{"compound": "amorphous SbSeS (atomic ratio Sb:Se:S = 14:12:74)", "method": "ML-r²SCAN+rVV10", "remark": "a learned potential made the glass", "dens. [g cm⁻³]": 2.98}
{"compound": "amorphous Si–B–Li–O (22.9 at.% Si, 11.3 at.% B, 2.2 at.% Li and 63.7 at.% O)", "method": "ML-r²SCAN+rVV10", "remark": "a learned potential made the glass", "dens. [g cm⁻³]": 2.11}
{"compound": "amorphous Zr–La–O–N (20.6 at.% Zr, 18.3 at.% La, 45.8 at.% O and 15.3 at.% N)", "method": "ML-r²SCAN+rVV10", "remark": "a learned potential made the glass", "dens. [g cm⁻³]": 5.84}
{"compound": "amorphous CoNiTaZr (atomic ratio Co:Ni:Ta:Zr = 53:20:16:11)", "method": "ML-DFT (r2SCAN)", "remark": "a learned potential made the glass", "dens. [g cm⁻³]": 10.46}
{"compound": "amorphous Si–P–B–Al–O (22.9 at.% Si, 5.6 at.% P, 3 at.% B, 1.7 at.% Al and 66.8 at.% O)", "method": "ML-r²SCAN+rVV10", "remark": "a learned potential made the glass", "dens. [g cm⁻³]": 2.24}
{"compound": "amorphous CoTaP (atomic ratio Co:Ta:P = 82:8:10)", "method": "ML-DFT (r2SCAN)", "remark": "a learned potential made the glass", "dens. [g cm⁻³]": 9.63}
{"compound": "amorphous W–La–Ti–O (16.2 at.% W, 8.5 at.% La, 4.7 at.% Ti and 70.6 at.% O)", "method": "ML-r²SCAN+rVV10", "remark": "a learned potential made the glass", "dens. [g cm⁻³]": 5.86}
{"compound": "amorphous Sn–Zn–Al–In–O (16.9 at.% Sn, 8.8 at.% Zn, 6.5 at.% Al, 6.1 at.% In and 61.6 at.% O)", "method": "ML-r²SCAN+rVV10", "remark": "a learned potential made the glass", "dens. [g cm⁻³]": 6.01}